* Ca3Sn2 [P43212], Ca vacancy (V_Ca): ML-r2SCAN with HSE06 band edges (remark: further charges may be stable) transition level above valence band (0/-1) 0.01 eV
* ordered AgIn0.5Al0.5Te2 [I-4], N replacing Te (N_Te): ML-DD-RSH-CAM (remark: further charges may be stable) transition level above valence band (0/-1) 0.03 eV
* Mg3As2 [P-3m1], Mg vacancy (V_Mg): ML-DFT-HSE06 (remark: further charges may be stable) transition level above valence band (0/-1) 0.00 eV
* PtS2 [R-3m], Pd replacing Pt (Pd_Pt): ML-r2SCAN+rVV10 with HSE06 band edges (remark: further charges may be stable) transition level above valence band (0/-1) 1.40 eV